Output of a DFT surrogate for real and hypothetical materials (not first-principles results):

With ML-r2SCAN, we obtain for La3Lu2Sc3S6O6 in C2/c (remark: without LO-TO splitting) a highest zone-center phonon of 617 cm⁻¹.
Calculations on V$_2$TiO$_6$ in C2, #5 with ML-r²SCAN+U (remark: without LO-TO splitting) yield a highest zone-center phonon of 821 cm⁻¹.